Provenance: each value below was estimated by a machine-learned model emulating the named method, and none was calculated or measured. Some random noise has been added.

In the case of interstitial Fe held at the vacancy-dopant cluster As3V in Ge (remark: all defects neutral), the interstitial-to-cluster binding energy from estimated HSE06 is about 3.3 eV.
In this work, the segregation energy (final minus initial energy as the dopant leaves the semiconductor interior for the best interface site) for interstitial S at an interface site in the amorphous ScTaO4/SiGe(001) stack (remark: an idealized interface; a learned potential made the glass) at the estimated r2SCAN level is -2.2 eV.
The interstitial binding energy (relative to the existing neutral cluster and a distant neutral interstitial, positive if bound) for interstitial Ni trapped by a vacant site bordered by four Be in substitutional positions in Si (Fd-3m), according to estimated HSE06, is 1.12 eV.
The dopant segregation energy (best interface site relative to the semiconductor interior, negative if the interface is preferred) obtained with estimated r2SCAN for substitutional Ga placed at the Hf4CuSi4-on-Si(001) interface (remark: an idealized interface) is about -0.80 eV.
With estimated HSE06, the pair binding energy for substitutional Sn on the Si site next to Cr at a site normally held by Zr in zircon, ZrSiO4 (remark: all defects neutral) is 1.0 eV.
In the estimated HSE06 description of an interstitial Hf atom held at a monovacancy with one Se substituted in its first shell in Si (Fd-3m) (remark: all defects neutral), the incremental interstitial binding energy is 3.2 eV.
In the case of the Ni(111)/VN(110) (rock salt structure) interface with H at a coverage of 0.58 ML (remark: this method has passed no lab check, and failed one on pairs that react), the relaxed separation work (lower of the values for leaving the impurity on the film or on the substrate) from estimated r2SCAN+rVV10 is 2.2 J/m2.
Within the estimated HSE06 approximation, the pairing energy (isolated neutral defects minus neutral pair, positive if bound) for Ga on the Ge sublattice in the first coordination shell of Na substituting for Ge in SiGe, ordered as zinc blende (the real alloy is random) takes the value 0.4 eV.
The bulk-to-interface transfer energy (dopant energy at the best interface site minus that in the semiconductor) obtained with estimated r2SCAN for interstitial Ni placed at the PtSn4 (relaxed from COD 1522862)-on-SiGe(001) interface (remark: an idealized interface) is about -1.7 eV.
The estimated r2SCAN+rVV10 functional places the relaxed separation work for the Cu(111)/rutile-type MgF2(100) boundary decorated with 8.3 O atoms per square nanometre (remark: this method failed a lab check: a work of adhesion's change between two substrates) at 0.8 J/m2.
In estimated HSE06, the defect-defect binding energy associated with N at a site normally held by Si and the Ta_i defect side by side in SiGe, ordered as zinc blende (the real alloy is random) (remark: all defects neutral) is 2.78 eV.
The estimated HSE06 result for the pairwise binding energy of one Bi atom in place of a host O atom as a nearest neighbour of substitutional Sr on the Hf site in HfO2 (Pca21) (remark: all defects neutral) is 3.1 eV.
What does estimated r2SCAN give for the dopant segregation energy (best interface site relative to the semiconductor interior, negative if the interface is preferred) of interstitial Pt at the interface of Ge(110) with an overlayer of CaSi (remark: an idealized interface)? -1.2 eV.
